Machine-learning estimates, not calculations

zinc-blende GaP (F-43m), Nb on Ga's site next to S on P's site by ML-hybrid DFT (HSE06) (remark: shallow levels aren't counted) => transition level above valence band (+1/0) 1.65 eV
wurtzite AlN (P63mc), Ba on Al's site next to Hf on Al's site by ML-predicted hybrid DFT (HSE06) (remark: shallow levels aren't counted) => transition level above valence band (+1/0) 1.16 eV
monoclinic HfO₂ (P2₁/c, monoclinic), (Be_Hf–Li_Hf) defect complex by ML-predicted hybrid DFT (HSE06) (remark: shallow levels aren't counted) => transition level above valence band (-1/-2) 1.76 eV
AsGa, (Be_Ga–F_As) defect complex by estimated hybrid DFT (HSE06) (remark: shallow levels aren't counted) => transition level above valence band (+1/-1) 0.99 eV
zincblende AsB, (Ga_As–S_As) defect complex by ML-estimated hybrid DFT (HSE06) (remark: shallow levels aren't counted) => transition level above valence band (+1/0) 0.08 eV
zincblende GeSi, (O_Si–Sn_Ge) defect complex, ordered arrangement of the alloy atoms by ML-predicted hybrid DFT (HSE06) (remark: shallow levels aren't counted) => transition level above valence band (+2/+1) 0.11 eV
HfZrO4 (Pc), Li on Zr's site next to Sc on Hf's site, an ordered alloy by estimated hybrid DFT (HSE06) (remark: shallow levels aren't counted) => transition level above valence band (-2/-4) 1.93 eV
α-quartz O₂Si, (C_Si–Na_Si) defect complex by ML-estimated hybrid DFT (HSE06) (remark: shallow levels aren't counted) => transition level above valence band (0/-1) 2.14 eV
beta-N₄Si₃, (P_Si–Zr_Si) defect complex by ML-estimated hybrid DFT (HSE06) (remark: shallow levels aren't counted) => transition level above valence band (+1/-1) 3.65 eV
α-Al2O3 (R-3c), Fe on Al's site next to Y on Al's site by ML-hybrid DFT (HSE06) (remark: shallow levels aren't counted) => transition level above valence band (0/-1) 4.2 eV
rutile O₂Ti (P4₂/mnm, tetragonal), (Ga_Ti–Ta_Ti) defect complex by surrogate hybrid DFT (HSE06) (remark: shallow levels aren't counted) => transition level above valence band (+2/+1) 0.23 eV
h-BN (P63/mmc), Be on B's site next to interstitial Cr by ML-hybrid DFT (HSE06) (remark: shallow levels aren't counted) => transition level above valence band (0/-1) 4.98 eV
monoclinic O₂Zr, (Mg_Zr–Nᵢ) defect complex by estimated hybrid DFT (HSE06) (remark: shallow levels aren't counted) => transition level above valence band (0/-1) 2.64 eV
beta-Ga2O3 (C2/m), Ta on Ga's site next to a vacancy of Ga by ML-hybrid DFT (HSE06) (remark: shallow levels aren't counted) => transition level above valence band (0/-1) 1.51 eV
bixbyite In₂O₃, (S_O–Ti_In) defect complex by ML-predicted hybrid DFT (HSE06) (remark: shallow levels aren't counted) => transition level above valence band (+5/+3) 0.67 eV
Ge, (Coᵢ–Nᵢ) defect complex by surrogate hybrid DFT (HSE06) (remark: shallow levels aren't counted) => transition level above valence band (+1/0) 0.12 eV